These calculated values have been blurred a little, so none is exact

Calculations on diffusing Sn interstitials in charge state +4 in GeO2 (rutile) with approximate HSE06 yield an energy barrier for diffusion (excluding formation) (along [0 1 0]) of 2.36 eV.
With approximate r2SCAN, we obtain for Si_Al with a neighbouring V_Al in Al (Fm-3m) (fcc) a migration barrier (in all three dimensions) of 0.66 eV.
Calculations on H interstitial [+1] in InGaAs2 (ordered zinc-blende) with approximate r2SCAN yield a kinetic barrier to long-range diffusion (along [0 1 0]) of 0.89 eV.
With approximate r2SCAN, we obtain for Se_C with a neighbouring V_C carrying total charge 0 in C (diamond-cubic) (remark: r2SCAN's barrier changed by +0.40 eV from the smaller supercell to the larger, so it may not be converged in the cell's size; The program warned of excitonic_instability at the lowest form or on the highest hop, so an electronic state may not be the lowest; At the highest saddle the closed shell isn't the lowest electronic state) an energy barrier for diffusion (excluding formation) (in all three dimensions) of 9.13 eV.
With approximate HSE06, we obtain for migration of interstitial Ti in YF3 (Pnma) (orthorhombic, charge +2, unpaired electrons: 2) an energy barrier for diffusion (excluding formation) (along [0 1 0]) of 1.61 eV.
With approximate r2SCAN, we obtain for interstitially diffusing Co carrying total charge +3 in LiTaO3 (R3c) (rhombohedral) (remark: At the highest saddle the closed shell isn't the lowest electronic state; If the spin changes on the way, to 2 unpaired electrons, the barrier in r2SCAN could be as low as 1.93 eV; If the spin changes on the way, to 2 unpaired electrons, the barrier in HSE06 could be as low as 1.76 eV; If the spin changes on the way, to 4 unpaired electrons, the barrier in r2SCAN in the smaller cell could be as low as 2.35 eV) a migration barrier (in all three dimensions) of 3.62 eV.
With approximate r2SCAN, we obtain for Ni in interstitial configuration with charge +1 in LaAlO3 (R-3c) (rhombohedral, unpaired electrons: 1) a migration enthalpy (in all three dimensions) of 2.12 eV.
Calculations on vanadium hopping between interstitial positions in diamond-cubic germanium (q = +1, unpaired electrons: 4) with approximate r2SCAN yield a migration barrier for 3D percolation of 0.18 eV.
Calculations on interstitial Be atoms with charge +2 in WSe2 (P63/mmc) (bulk 2H) with approximate HSE06 yield a rate-limiting migration barrier (within the (0 0 1) plane) of 1.08 eV.
With approximate HSE06, we obtain for migration of interstitial indium in SiC (P63mc) (4H, charge +1) a migration energy (within the (0 0 1) plane) of 2.78 eV.
With approximate r2SCAN, we obtain for Ag in interstitial configuration in the +1 charge state in ZrO2 (monoclinic) a migration barrier (in all three dimensions) of 2.61 eV.
Calculations on the Ca interstitial carrying total charge +2 in β-Ga2O3 with approximate r2SCAN yield a diffusion barrier (along [0 1 0]) of 0.82 eV.